ML estimates for possibly hypothetical materials.

At the ML-r2SCAN+rVV10 level, BSn (C2/m) shows a predicted band gap of 0.0 eV. According to ML-DFT-r2SCAN, NiGe on a F-terminated diamond(001) substrate has an interface energy of -2.7 J/m². According to ML-r2SCAN+U, orthorhombic K3VO4(210) surface (Pnma) has a surface energy of 0.4 J/m². At the ML-DFT-r2SCAN level, amorphous TiO2-Sc2O3-ZrO2-La2O3 (23.6 mol% ZrO2, 13 mol% Sc2O3 and 11.2 mol% La2O3, balance TiO2) (remark: a learned potential made the glass) shows a static dielectric constant of 25. At the ML-r2SCAN+U level, SrNiCl4O16 (Pa-3) shows a predicted band gap of 4.2 eV. According to ML-DFT-r2SCAN, orthorhombic Th2NiB10(010) surface (Pbam) has a work function of 4.1 eV. At the ML-DFT-HSE06 level, triclinic K4FeAl2Si3O12Br (P-1) shows a predicted band gap of 4.3 eV. At the ML-DFT-r2SCAN level, rhombohedral Ba2Au3Zn4Al(0001) surface (R-3m) shows a work function of 1.9 eV. According to an ML model of the study of a defect (r2SCAN, against HSE06's band edges), interstitial Al in Nd4SnO8 (C2/m) (remark: further charges may be stable) has a defect's formation energy in mid-gap, under the growth that favours it of 1.9 eV. At the ML-DFT-r2SCAN level, rhombohedral RbHf4S8 (R-3m) shows a bulk modulus of 27 GPa. At the ML-DFT-r2SCAN level, monoclinic CaZn3GeP2Au2 (Pm) shows a bulk modulus of 81 GPa. At the ML-r2SCAN+rVV10 level, orthorhombic LaSc2AlN4 (Cmcm) shows a shear modulus of 111 GPa. At the ML-DFT-HSE06 level, the point defect F_{O} in cubic Zn2Ti3O8 (remark: further charges may be stable) shows a transition level above valence band (+1/0) of 4.0 eV. According to ML-r2SCAN+rVV10 with HSE06 band edges, a Sr2Nb5O9(001) (P4/mmm)/NaCl(100) (Fm-3m) Schottky contact (remark: this method failed a lab check) has an electron barrier of 2.2 eV. At the ML-r2SCAN+rVV10 with HSE06 band edges level, an Al(100) (Fm-3m)/ZnGa2Se4(100) (I-4) Schottky contact (remark: this method failed a lab check) shows an electron barrier of 1.0 eV. According to an ML model of the study of a defect (r2SCAN, against HSE06's band edges, with one trapped carrier's self-interaction removed), the point defect P_{S} in tetragonal MgCdZn2S4 (P-4m2) (remark: further charges may be stable) has a defect's formation energy in mid-gap, under the growth that favours it of 1.2 eV.